Predictions of a model fitted to DFT

Calculations on Ag6HgAl6O13 [R-3, #148] with ML-r2SCAN yield an estimated minimum direct energy gap of 1.68 eV.

With ML-HSE06, we obtain for C11H13SbO4 [C2, #5] an estimated minimum direct energy gap of 4.83 eV.

With ML-HSE06, we obtain for La6Ti2O5S8 [P21/m] an estimated minimum direct energy gap of 2.31 eV.

Calculations on FeVGe2O6 [C2/c] with ML-HSE06 yield an estimated minimum direct energy gap of 2.40 eV.

Calculations on NaCu3Ti2S5 [Cmcm, #63] with ML-r2SCAN yield an estimated minimum direct energy gap of 0.42 eV.

With ML-r2SCAN+rVV10, we obtain for Cd2Sb2O4ClBr [Pm, #6] an estimated minimum direct energy gap of 2.73 eV.

Calculations on AlGaCo4S7 [C2/c, #15] with ML-HSE06 yield an estimated minimum direct energy gap of 2.01 eV.

With ML-r2SCAN+U, we obtain for Ag2LiFe(AsO4)2 [Pc, #7] an estimated minimum direct energy gap of 1.78 eV.

With ML-r2SCAN+U, we obtain for LiCaMnFe2(PO4)3 [Cc] an estimated minimum direct energy gap of 2.11 eV.

Calculations on In3Fe2Sb5O20 [P2/c, #13] with ML-r2SCAN yield an estimated minimum direct energy gap of 1.45 eV.

With ML-HSE06, we obtain for Rb4V2O5S2 [C2/m, #12] an estimated minimum direct energy gap of 3.05 eV.

Calculations on C13H22SSi2 [P-1] with ML-HSE06 yield an estimated minimum direct energy gap of 3.36 eV.

With ML-r2SCAN+rVV10, we obtain for PtHfSe4 [P2/m, #10] an estimated minimum direct energy gap of 0.63 eV.

Calculations on Pd2CrSbO8 [Cmmm, #65] with ML-r2SCAN+U yield an estimated minimum direct energy gap of 0.29 eV.

With ML-HSE06, we obtain for Cu2MgSi4O12 [P-1, #2] an estimated minimum direct energy gap of 2.58 eV.

Calculations on Ga2B4O9 [P-3c1] with ML-r2SCAN+U yield an estimated minimum direct energy gap of 5.61 eV.